Machine-learning estimates for materials that may not exist (not first-principles results).

ML-HSE06+D3 run on Sn₂NCl [R3̄m, No. 166] finished: estimated band gap Eg = 0.33 eV
ML-r2SCAN run on TiCo6Ga5 [Immm] finished: B0 = 177 GPa
ML-r2SCAN run on Au₄Ni₂Al₁₀Sc₃ [P4mm, No. 99] finished: estimated band gap Eg = 0.00 eV
ML-r2SCAN with HSE06 band edges run on ordered SrSnAs₀.₅P₁.₅ [C2, No. 5], Sn-site Ag, in the growth limit that most favours this defect (remark: further charges may be stable) finished: formation energy ΔEf with the Fermi level at the center of the bandgap = 1.83 eV
ML-DD-RSH-CAM run on 1:2 ordered perovskite barium magnesium niobate, Ba-site K (remark: further charges may be stable) finished: charge-state transition level (+/0) referenced to the VBM = 1.11 eV
ML-r2SCAN+rVV10 with HSE06 band edges run on CuPd(110)/CuAlO₂(011̄2) (delafossite type) finished: barrier height ΦBn = 1.89 eV
ML-r2SCAN run on HfNi₂Si [Pnma, No. 62], (210) surface plane finished: workfunction = 4.40 eV
ML-r2SCAN+rVV10 run on Sn₂GeS₃ [Pnma, No. 62] finished: formation enthalpy = -0.42 eV/atom
ML-r2SCAN with HSE06's shift run on amorphous silicon-tellurium-selenium (19 at.% Si, 20 at.% Te and 61 at.% Se) (remark: a learned potential made the glass; this method failed a lab check) finished: estimated Tauc gap energy ET = 1.27 eV
ML-r2SCAN+U run on Cu₂K₃O₅ [Cmcm, No. 63], (010) surface plane finished: VBM depth below vacuum = 4.20 eV
ML-r2SCAN+rVV10 run on P42/mnm SnO2(100) on P-3m1 Zr5Te6(10-11) (remark: this method failed a lab check) finished: interface separation energy = 1.54 J/m2
ML-r2SCAN run on GdLaPb₂O₆ [P2₁/c, No. 14], (010) surface plane, from the bulk band edges finished: VBM depth below vacuum = 5.05 eV
ML-r2SCAN run on Cr₄InKSe₈ [F4̄3m, No. 216] (remark: without LO-TO splitting) finished: ω_max(Γ) = 283 cm⁻¹
ML-r2SCAN+rVV10 run on CsFrI₂Cl₄ [P1, No. 1] finished: hole effective mass = 3.5 m₀
an ML model of a dielectric-dependent hybrid with spin–orbit coupling run on Ca₀.₅Pb₀.₅Zr₀.₇₅Hf₀.₂₅O₃–LaAl₀.₇₅Y₀.₂₅O₃ heterointerface, pseudomorphic on CaZr₀.₇₅Ti₀.₂₅O₃(001) (remark: this method failed a lab check) finished: valence band lineup (Ca₀.₅Pb₀.₅Zr₀.₇₅Hf₀.₂₅O₃ measured from LaAl₀.₇₅Y₀.₂₅O₃) = 1.10 eV
ML-r2SCAN+rVV10 run on a-P-Bi-Ti-O (cation ratio P:Bi:Ti = 43:43:14) (remark: a learned potential made the glass) finished: mass per unit volume = 5.69 g/cm^3
ML-r2SCAN run on interface between Rh₃Te₂ and Ga₂AsP(110) finished: interface energy = 0.32 J/m2
ML-r2SCAN run on Al₇C₃N₃ [P6₃mc, No. 186], neutral N monovacancy, N-rich finished: ΔEf = 4.61 eV
ML-r2SCAN run on Sc₅SiS₅ [C2/m, No. 12], neutral S monovacancy, S-rich finished: ΔEf = 4.47 eV
ML-DD-RSH-CAM run on FeLa₂SbO₇ [Imma, No. 74], O monovacancy (remark: further charges may be stable) finished: charge-state transition level (+/0) referenced to the VBM = 3.25 eV
ML-r2SCAN run on Pd₇MgAs₂ [P6̄2m, No. 189] finished: estimated band gap Eg = 0.00 eV
ML-HSE06 run on ordered Ba₀.₅Sr₀.₅GaGeN₃ [Pc, No. 7] finished: estimated band gap Eg = 3.46 eV
ML-r2SCAN+rVV10 run on Pd(001)/Ta₂C(011̄1) (anti-CdI2 type) (remark: this method failed a lab check) finished: work of interfacial separation per unit area = 4.57 J/m2
ML-r2SCAN+U run on Zr₄ZnCa₂₃O₃₂ [Amm2, No. 38], (120) surface plane finished: VBM depth below vacuum = 4.47 eV